Compound & Functional & Remark & Electron barrier [eV] \\
\hline
cubic ScRh3(100)/cubic BP(110) interface & ML-r²SCAN+rVV10 with HSE06 band edges & this method failed a lab check & 1.27 \\
hexagonal Tm(0001)/tetragonal AgLaOS(001) interface & ML-r²SCAN+rVV10 with HSE06 band edges & this method failed a lab check; 4f levels left out & 0.45 \\
cubic Cu3Au(100)/trigonal La2O2S(0001) interface & ML-r²SCAN+rVV10 with HSE06 band edges & this method failed a lab check & 1.34 \\
cubic TmAu(100)/cubic BAs(111)B interface, fit 2 & ML-r²SCAN+rVV10 with HSE06 band edges & this method failed a lab check; 4f levels left out & 1.19 \\
monoclinic Nb2Se(001)/rhombohedral Ga2O3(01-12) interface & ML-r²SCAN+rVV10 with HSE06 band edges & this method failed a lab check & 0.65 \\
P41212 Ti5Si4(001) on Aea2 Si2CN4(100) & ML-r²SCAN+rVV10 with HSE06 band edges & this method failed a lab check & 2.92 \\
P21/c Pt5Se4(001) on P-4m2 HgCdTe2(100) [zincblende (110)] & ML-r²SCAN+rVV10 with HSE06 band edges & this method failed a lab check & -0.02 \\
Fm-3m AcH2(111) on Pnma AlO2H(100), fit 2 & ML-r²SCAN+rVV10 with HSE06 band edges & this method failed a lab check & 2.01 \\
P4/mbm Mo3B2(100) on Fm-3m LaP(100) & ML-r²SCAN+rVV10 with HSE06 band edges & this method failed a lab check & -0.42 \\
orthorhombic Y3Ge4(001)/orthorhombic YScO3(001) interface & ML-r²SCAN+rVV10 with HSE06 band edges & this method failed a lab check & 2.59 \\
cubic Mo3Al2C(100)/tetragonal Ca4Sb2O(001) interface & ML-r²SCAN+rVV10 with HSE06 band edges & this method failed a lab check & 0.56 \\
Cmcm NbB(001) on P4/nmm SnO(001), fit 2 & ML-r²SCAN+rVV10 with HSE06 band edges & this method failed a lab check & -0.14 \\
cubic YAg(100)/hexagonal MoSe2(0001) interface & ML-r²SCAN+rVV10 with HSE06 band edges & this method failed a lab check & 0.55 \\
tetragonal Nb4N5(100)/trigonal SrZn2P2(0001) interface & ML-r²SCAN+rVV10 with HSE06 band edges & this method failed a lab check & 0.53 \\
tetragonal Ti5Si4(001)/tetragonal MnF2(100) interface & ML-r²SCAN+rVV10 with HSE06 band edges & this method failed a lab check & 2.10 \\
monoclinic Pt3Si(10-1)/orthorhombic CdP2(100) interface & ML-r²SCAN+rVV10 with HSE06 band edges & this method failed a lab check & 1.17 \\
Pm-3m SmRh(110) on Im-3 IrSb3(110) & ML-r²SCAN+rVV10 with HSE06 band edges & this method failed a lab check; 4f levels left out & 0.76 \\
monoclinic MoO2(010)/rhombohedral CuAlO2(01-12) interface & ML-r²SCAN+rVV10 with HSE06 band edges & this method failed a lab check & 2.41 \\
hexagonal Re(0001)/cubic GaN(100) interface & ML-r²SCAN+rVV10 with HSE06 band edges & this method failed a lab check & 1.03 \\
tetragonal NbRu(110)/tetragonal SrAu2O4(112) interface & ML-r²SCAN+rVV10 with HSE06 band edges & this method failed a lab check & 1.21 \\
cubic Co(100)/cubic CuI(110) interface & ML-r²SCAN+rVV10 with HSE06 band edges & this method failed a lab check & 1.44 \\
tetragonal ZrS(001)/tetragonal Ba4As2O(101) interface & ML-r²SCAN+rVV10 with HSE06 band edges & this method failed a lab check & 0.60 \\
hexagonal Pd2Si(10-10)/tetragonal ZnSb2O6(100) interface & ML-r²SCAN+rVV10 with HSE06 band edges & this method failed a lab check & -0.30 \\
Fm-3m Ni(100) on Pm-3m BaSnO3(100) & ML-r²SCAN+rVV10 with HSE06 band edges & this method failed a lab check & -0.25 \\
hexagonal Zr2InN(0001)/cubic K2SnCl6(111) interface, fit 3 & ML-r²SCAN+rVV10 with HSE06 band edges & this method failed a lab check & -0.21 \\
hexagonal Ti2AlC(0001)/orthorhombic Bi2S3(100) interface & ML-r²SCAN+rVV10 with HSE06 band edges & this method failed a lab check & 0.23 \\
tetragonal TiAl3(001)/tetragonal ScVO4(110) interface & ML-r²SCAN+rVV10 with HSE06 band edges & this method failed a lab check & 0.39 \\
cubic Al(110)/tetragonal YPO4(100) interface & ML-r²SCAN+rVV10 with HSE06 band edges & this method failed a lab check & 2.62 \\
rhombohedral PtCoO2(01-12)/tetragonal CaZnF4(001) interface & ML-r²SCAN+rVV10 with HSE06 band edges & this method failed a lab check & 2.56 \\
hexagonal Hf(0001)/monoclinic LaVO4(011) interface & ML-r²SCAN+rVV10 with HSE06 band edges & this method failed a lab check & 0.67 \\
orthorhombic Ag3Sn(001)/InSe(0001) [P-6m2] interface & ML-r²SCAN+rVV10 with HSE06 band edges & this method failed a lab check & -0.26 \\
cubic Th(100)/cubic CuBr(110) interface & ML-r²SCAN+rVV10 with HSE06 band edges & this method failed a lab check & 0.76 \\